Formula; Space group; Case; Theory; Isochoric heat capacity [MJ/(m³ K)]
MnVO(PO4); P-1; at 300 K; ML-r2SCAN+U; 2.50
GaSiCS; P3m1; at 300 kelvin; ML-r2SCAN+rVV10; 1.90
Ta2BeO6; P-31m; at 300 kelvin; ML-DFT (r2SCAN); 2.86
Cd3Na6Ge5Te2Se12; Pmm2; at 300 kelvin; ML-DFT (r2SCAN); 1.45
Ag2SbBS4; Pmn2_1; at 300 kelvin; ML-DFT (r2SCAN); 1.78
Ba2AlAsSe5; Cmc21; at 300 K; ML-r2SCAN+rVV10; 1.40
ScAuS2; P6_3/mmc; at 300 kelvin; ML-r2SCAN+rVV10; 1.68
NaLiBe2As2; P4/nmm; at 300 K; ML-r2SCAN+rVV10; 2.24
Ca11SiNi3Ir3O22; C2/c; at 300 kelvin; ML-DFT (r2SCAN); 2.75
La3Si2O7Cl3; P2_1; at 300 kelvin; ML-DFT (r2SCAN); 1.95
Na3BiTe3; P213; at 300 K; ML-r2SCAN+rVV10; 1.30
MoCuF6; R-3; at 300 kelvin; ML-r2SCAN+U; 2.74
Li2FeSi3S6; I41cd; at 300 K; ML-r2SCAN+rVV10; 1.80
SnZr2Hf3O12; C2/c; at 300 kelvin; ML-DFT (r2SCAN); 2.69
GeMn2O6; R-3m; at 300 kelvin; ML-DFT (r2SCAN); 2.82
LiBaScS3; Cmcm; at 300 K; ML-DFT (r2SCAN); 1.71
BiNi2ScO6; R3; at 300 K; ML-r2SCAN+U; 2.86
ordered CaZr0.875Ti0.125CuS4; Cc; at 300 kelvin; ML-DFT (r2SCAN); 1.76
MnMg3Se4; Pmn2_1; at 300 kelvin; ML-r2SCAN+rVV10; 1.49
Ra3Sr9Al4O16F4; P422; at 300 K; ML-DFT (r2SCAN); 2.29
NiZnB2O5; P-1; at 300 kelvin; ML-DFT (r2SCAN); 2.76
ordered GaSb0.5As0.5; P-4m2; at 300 kelvin; ML-r2SCAN+rVV10; 1.53
Ca2Ti5O12; P-1; at 300 K; ML-DFT (r2SCAN); 2.61
KP7; Pbcm; at 300 K; ML-r2SCAN+rVV10; 1.49
Mg5Al6O14; P2/m; at 300 K; ML-DFT (r2SCAN); 2.95
Sn4Gd2Ba2O13; C2/c; at 300 kelvin; ML-DFT (r2SCAN); 2.31
NiBaOS; P4/nmm; at 300 kelvin; ML-DFT (r2SCAN); 1.95
NiSb3O6; P2/c; at 300 kelvin; ML-r2SCAN+U; 2.20
PtSnTa2Cs6S12; P-1; at 300 kelvin; ML-r2SCAN+rVV10; 1.18
AgRa2IO6; Fm-3m; at 300 kelvin; ML-DFT (r2SCAN); 2.23
RaGa2O4; Cc; at 300 K; ML-DFT (r2SCAN); 2.00
TiCs4O4; P-42_1c; at 300 kelvin; ML-r2SCAN+U; 1.45